Predictions of a model fitted to DFT for possibly hypothetical materials.

Q: What does ML-r²SCAN+rVV10 with HSE06 band edges give for a H(i) center in SrTe in Fm-3m (growth conditions giving the lowest defect formation energy) (remark: further charges may be stable)?
A: The formation energy with Fermi level at valence band top (charge 0) is 2.6 eV.